Estimated by a model fitted to DFT

4H-SiC, copper in place of one carbon atom paired with phosphorus on the silicon site; surrogate HSE06 (remark: shallow levels aren't counted); transition level above valence band (+2/+1) 0.01 eV
crystalline InGaZnO4, with Ga and Zn ordered in rows, Lu-on-Ga substitution immediately neighbouring W on the In sublattice; estimated HSE06; binding energy of the complex formed via Lu_Ga(0) + W_In(+1) → Lu_Ga–W_In(+1) 0.12 eV
monoclinic ZrO2, Sn-on-Zr substitution as a nearest neighbour of substitutional Nb on the Zr site; estimated HSE06; association energy for Nb_Zr(0) + Sn_Zr(0) → Nb_Zr–Sn_Zr(0) 0.04 eV
C (Fd-3m), N at a site normally held by C immediately neighbouring a single Li interstitial; estimated HSE06; pair binding energy for a Fermi level at the conduction band's bottom 2.69 eV
wurtzite GaN, V_N-Li_i pair; estimated HSE06 (remark: shallow levels aren't counted); transition level above valence band (+2/+1) 2.38 eV
MoS2 (P63/mmc), interstitial W atoms [+2], bulk 2H; ML-estimated r2SCAN; activation energy for migration 1.3 eV
θ-Al2O3, B substituting for Al and a single Ge atom replacing Al side by side; ML-predicted HSE06; binding energy evaluated at the valence band's top -0.46 eV
w-AlN, As on N's site next to Zn on Al's site; ML-estimated HSE06; binding energy (positive if they attract) (As_N(0) + Zn_Al(-1) → As_N–Zn_Al(-1)) 0.24 eV
rutile SnO2, one B atom in place of a host Sn atom adjacent to Ga substituting for Sn; estimated HSE06 (remark: shallow levels aren't counted); +2/+1 level relative to the VBM 0.07 eV
β-Ga2O3, first-neighbour pair formed by one K atom in an interstitial position and the Ge-on-Ga substitution; ML-HSE06; association energy for Ge_Ga(+1) + K_i(+1) + 2 e⁻ → Ge_Ga–K_i(0) -0.17 eV
zinc-blende CdTe, extra Li atom between lattice sites next to the Cu-on-Cd substitution; ML-HSE06; binding energy for E_F pinned at mid-gap 0.46 eV
diamond cubic Si, complex of the C_i defect and an extra Ni atom between lattice sites at nearest-neighbour separation; ML-predicted HSE06 (remark: shallow levels aren't counted); transition level above valence band (0/-1) 0.98 eV
monoclinic HfO2, interstitial iron beside a carbon atom occupying a hafnium site; surrogate HSE06; fixed-charge binding energy for C_Hf(-2) + Fe_i(0) → C_Hf–Fe_i(-2) 2.32 eV
GaSb (F-43m), W on Ga moving with a neighbouring V_Ga in charge state +2, zinc-blende; ML-predicted r2SCAN; hopping barrier for long-range diffusion 1.86 eV
α-quartz SiO2, Ga replacing an O atom next to a Cr atom at an interstitial site; ML-HSE06 (remark: shallow levels aren't counted); ε(+1/0) − E_V 4.48 eV
cubic ZnTe, F replacing a Te atom paired with substitutional Y on the Zn sublattice; estimated HSE06; binding energy (positive if they attract) (F_Te(-1) + Y_Zn(+1) → F_Te–Y_Zn(0)) 1.24 eV
zinc-blende GaAs (F-43m), interstitial C and La substituting for Ga side by side; surrogate HSE06; binding energy with pair and constituents neutral 0.43 eV
cubic Y2O3 (Ia-3), O monovacancy and one Mo atom in place of a host Y atom on neighbouring sites; ML-estimated HSE06 (remark: shallow levels aren't counted); thermodynamic +4/+3 level above the valence band 1.9 eV
Sc2O3 (Ia-3), W_Sc bound to a nearest-neighbour Sc vacancy carrying total charge 0, bixbyite; ML-HSE06; long-range migration barrier 3.3 eV
bulk hexagonal BN, F_N-Ge_B pair; ML-predicted HSE06 (remark: shallow levels aren't counted); transition level for 0/-1 relative to the VBM 4.13 eV
cuprite Cu2O, complex of one In atom in place of a host Cu atom and a single Cl atom replacing O at nearest-neighbour separation; ML-HSE06; neutral complex dissociation energy -0.56 eV
A-type La2O3, Al on La's site next to B on La's site; ML-predicted HSE06; binding energy (positive if they attract) (Al_La(0) + B_La(+1) → Al_La–B_La(+1)) 0.39 eV
sinoite (Si2N2O), As_Si-O_N pair; ML-estimated HSE06 (remark: shallow levels aren't counted); thermodynamic 0/-2 level above the valence band 5.14 eV
YOF, As in interstitial configuration with charge +3, rhombohedral; estimated r2SCAN; migration barrier 1.74 eV
rock-salt MgO, nearest-neighbor pair of interstitial nitrogen and lithium in place of one magnesium atom; estimated HSE06 (remark: shallow levels aren't counted); +2/+1 level, VBM-referenced 0.77 eV
zinc-blende ZnS, Nb on Zn's site next to W on Zn's site; estimated HSE06 (remark: shallow levels aren't counted); transition level for 0/-1 relative to the VBM 2.8 eV
2H-WS2, Co_i interstitial beside Be substituting for W; ML-HSE06; charge-conserving binding energy for Be_W(-2) + Co_i(+1) → Be_W–Co_i(-1) 1.54 eV
zinc-blende SiGe, nearest-neighbor pair of a Nb atom occupying a Ge site and C replacing a Si atom, an ordered alloy; estimated HSE06 (remark: shallow levels aren't counted); location of ε(0/-1) above the valence band edge 1 eV
Hf0.5Zr0.5O2 in hafnia's polar orthorhombic form, with Hf and Zr in alternate (001) planes, vacancy on the Zr sublattice in the first coordination shell of substitutional Be on the Hf site; ML-HSE06; binding energy (positive if they attract) (Be_Hf(-2) + v_Zr(-1) → Be_Hf–v_Zr(-3)) 0.65 eV
CuAu-I ordered InGaAs2, Hf substituting for Ga and a vacancy on the Ga sublattice side by side, an ordered alloy; ML-predicted HSE06 (remark: shallow levels aren't counted); transition level above valence band (0/-1) 0.07 eV
zinc-blende InP (F-43m), first-neighbour pair formed by B on the In sublattice and a vacancy on the P sublattice; surrogate HSE06; complex binding energy with E_F at the conduction band's bottom -0.11 eV
wurtzite ZnO, Cl occupying one O site next to the P-on-Zn substitution; surrogate HSE06; binding energy (positive if they attract) (between neutral defects) -0.47 eV